Crystal, Space group, System, Theory, Result
Al4Co2O9, P21/m, -, ML-r2SCAN meta-GGA, mean lattice thermal conductivity with one isotope of each element at 300 K by the Boltzmann equation in r2SCAN 34 W/(m K)
Ir3CoK4S8, "Imma, No. 74", at T = 300 K, ML-r2SCAN meta-GGA, isotopically pure lattice thermal conductivity 3.8 W/(m K)
Y2CsAsS2, "P-3m1, No. 164", temperature: 300, ML-r2SCAN meta-GGA, mean lattice thermal conductivity with one isotope of each element at 300 K by the Boltzmann equation in r2SCAN 3.8 W/(m K)
CrGe4AsO12, I41md, at 300 K, ML-r2SCAN+U, isotopically pure lattice thermal conductivity 22.3 W/(m K)
BiGd4Sb3Te12, "R3m, No. 160", at T = 300 K, ML-r2SCAN+rVV10, isotopically pure lattice thermal conductivity 1.30 W/(m K)
Ta3Mg4CsO12, "R-3, No. 148", at T = 300 K, ML-r2SCAN meta-GGA, isotopically pure lattice thermal conductivity 5.6 W/(m K)
Dy3TlO6, "R-3, No. 148", -, ML-r2SCAN meta-GGA, mean lattice thermal conductivity with one isotope of each element at 300 K by the Boltzmann equation in r2SCAN 7.1 W/(m K)
CdCs2GeTe4, "I-42m, No. 121", -, ML-r2SCAN meta-GGA, mean lattice thermal conductivity with one isotope of each element at 300 K by the Boltzmann equation in r2SCAN 0.78 W/(m K)
K2Sr2Te3, P21/c, temperature: 300, ML-r2SCAN+rVV10, mean lattice thermal conductivity with one isotope of each element at 300 K by the Boltzmann equation in r2SCAN 0.72 W/(m K)
PbBO2F, Cmcm, at 300 K, ML-r2SCAN meta-GGA, isotopically pure lattice thermal conductivity 1.90 W/(m K)
MoLa3O7, "P2_12_12_1, No. 19", at T = 300 K, ML-r2SCAN+U, isotopically pure lattice thermal conductivity 1.91 W/(m K)
Ba3ZnS4, Pmn21, temperature: 300, ML-r2SCAN meta-GGA, mean lattice thermal conductivity with one isotope of each element at 300 K by the Boltzmann equation in r2SCAN 1.40 W/(m K)
Ag2ZnSiS4, I-42m, -, ML-r2SCAN+rVV10, mean lattice thermal conductivity with one isotope of each element at 300 K by the Boltzmann equation in r2SCAN 1.14 W/(m K)
TaYbSr2O6, "P2_1/c, No. 14", at T = 300 K, ML-r2SCAN meta-GGA, isotopically pure lattice thermal conductivity 3.3 W/(m K)
SnAl4Mn2Sr3Te8Se4, "C2, No. 5", at T = 300 K, ML-r2SCAN+rVV10, isotopically pure lattice thermal conductivity 0.51 W/(m K)
KCsS, "P4/nmm, No. 129", -, ML-r2SCAN+rVV10, mean lattice thermal conductivity with one isotope of each element at 300 K by the Boltzmann equation in r2SCAN 1.03 W/(m K)
PdSiSe3, "P-31m, No. 162", -, ML-r2SCAN+rVV10, mean lattice thermal conductivity with one isotope of each element at 300 K by the Boltzmann equation in r2SCAN 9.0 W/(m K)
PaAlBr6Cl2, "P1, No. 1", at T = 300 K, ML-r2SCAN meta-GGA, isotopically pure lattice thermal conductivity 0.35 W/(m K)
CoCsO2, "I-42d, No. 122", at T = 300 K, ML-r2SCAN+U, isotopically pure lattice thermal conductivity 2.63 W/(m K)
InZnAsTe, "R3m, No. 160", -, ML-r2SCAN+rVV10, mean lattice thermal conductivity with one isotope of each element at 300 K by the Boltzmann equation in r2SCAN 12.4 W/(m K)
SnFPO3, Cc, at 300 K, ML-r2SCAN+rVV10, isotopically pure lattice thermal conductivity 1.28 W/(m K)
Si2CO2, P1, temperature: 300, ML-r2SCAN meta-GGA, mean lattice thermal conductivity with one isotope of each element at 300 K by the Boltzmann equation in r2SCAN 52 W/(m K)
Bi4ZnMgTeS7, "Cm, No. 8", at T = 300 K, ML-r2SCAN+rVV10, isotopically pure lattice thermal conductivity 1.10 W/(m K)
In2Nd2BaO7, "P4_2/mnm, No. 136", at T = 300 K, ML-r2SCAN meta-GGA, isotopically pure lattice thermal conductivity 2.54 W/(m K)